Surrogate-model predictions

## Ta4N5(100) deposited on Au(100)
ML-predicted r²SCAN+rVV10 results
work of separation: 2.23 J/m²

## CuAu(110) deposited on AgAlS2(110)
ML-predicted r²SCAN+rVV10 results
remark: this method failed a lab check: work of separation
work of separation: 1.2 J/m²

## Nb3Sn(100) deposited on Ti9Se2(100)
ML-predicted r²SCAN+rVV10 results
work of separation: 3.86 J/m²

## PtSn2(111) deposited on SrNiF6(11-20)
ML-predicted r²SCAN+rVV10 results
remark: this method failed a lab check: work of separation
work of separation: 2.11 J/m²

## Tl(0001) bonded to YAlO3(100)
ML-predicted r²SCAN+rVV10 results
remark: this method failed a lab check: a work of adhesion's change between two substrates
work of separation: 0.62 J/m²

## FeNi(101) deposited on Cu3Ge(100)
ML-predicted r²SCAN+rVV10 results
work of separation: 3.68 J/m²

## CoAl(110) bonded to MoO2(100)
ML-predicted r²SCAN+rVV10 results
remark: this method has passed no lab check, and failed one on pairs that react
work of separation: 2.16 J/m²

## Sc(0001) bonded to KCl(110)
ML-predicted r²SCAN+rVV10 results
remark: this method failed a lab check: a work of adhesion's change between two substrates
work of separation: 0.72 J/m²

## VNi3(001) deposited on NiAs(10-11)
ML-predicted r²SCAN+rVV10 results
work of separation: 3.73 J/m²

## NdZn(100) deposited on Si(100)
ML-predicted r²SCAN+rVV10 results
remark: this method failed a lab check: work of separation
work of separation: 2.59 J/m²

## Ca2Si(100) deposited on GaSb(111)B
ML-predicted r²SCAN+rVV10 results
work of separation: 1.51 J/m²

## ScSb(100) deposited on Cr3Si(100)
ML-predicted r²SCAN+rVV10 results
work of separation: 2.03 J/m²

## La(111) bonded to TiSi-terminated Ti5Si3(10−11)
ML-predicted r²SCAN+rVV10 results
remark: this method has passed no lab check, and failed one on pairs that react
work of separation: 2.61 J/m²

## Pbcn W2C(101) on P-3m1 Co2AlSi2(11-20)
ML-predicted r²SCAN+rVV10 results
work of separation: 3.82 J/m²

## PdCu3(100) deposited on YPd3(100)
ML-predicted r²SCAN+rVV10 results
work of separation: 3.55 J/m²

## PdAs2(111) deposited on MoC(10-10)
ML-predicted r²SCAN+rVV10 results
work of separation: 2.58 J/m²